| Compound | Space group | Theory | Result |
|---|---|---|---|
| Y3Rh2B2N3 | I4/mmm, no. 139 | ML-r2SCAN | transverse speed of sound 3.9 km/s |
| Al0.8125Ga0.1875As/Al0.125Ga0.875As0.1875P0.8125 on GaAs(001) | - | ML-HSE06+SOC | estimated band gap Eg of Al0.8125Ga0.1875As 2.0 eV |